Approximate values from a learned model for real and hypothetical materials:

Calculations on CuInZnPS2 [Imm2] with ML-HSE06 yield an estimated bandgap of 0.00 eV. With ML-HSE06, we obtain for monoclinic intermetallic Sc3AgGa3 [C2/m, monoclinic] an estimated bandgap of 0.00 eV.